A fitted model's guesses for known or invented materials (not first-principles results):

[ML-r2SCAN+rVV10] Si-terminated A15-structured V₃Si(111) with a Pb(111) overlayer: spacing = 1.8 Å
[ML-r2SCAN+rVV10] CuAl2-structured Ta₂Si(112) with a CuPd(110) overlayer: spacing = 1.8 Å
[ML-r2SCAN+rVV10] rock salt-structured VN(001) with a Sn(100) overlayer: spacing = 2.7 Å
[ML-r2SCAN+rVV10] wurtzite-structured AlN(112̄0) with a CoAl(110) overlayer: spacing = 2.0 Å
[ML-r2SCAN+rVV10] B-type pentoxide-structured Nb₂O₅(110) with a NiAl(110) overlayer: spacing = 1.9 Å
[ML-r2SCAN+rVV10] RuAl(110) on TiB(210) (FeB structure): spacing = 1.7 Å
[ML-r2SCAN+rVV10] Mo(110) on B-ended MoB2(0001) (rhombohedral MoB2 structure): spacing = 1.8 Å
[ML-r2SCAN+rVV10] FeB-structured HfSi(210) with a Hf(0001) overlayer: spacing = 2.0 Å
[ML-r2SCAN+rVV10] rock salt-structured SrO(001) with a Ca(111) overlayer: spacing = 2.8 Å
[ML-r2SCAN+rVV10] Si-terminated caesium chloride-structured RuSi(111) with a CuPd(110) overlayer: spacing = 1.7 Å
[ML-r2SCAN+rVV10] FeB-structured TiB(210) with a Rh(111) overlayer: spacing = 1.7 Å
[ML-r2SCAN+rVV10] Ti-terminated 211 MAX-structured Ti₂AlN(0001) with a Cu₃Au(111) overlayer: spacing = 2.2 Å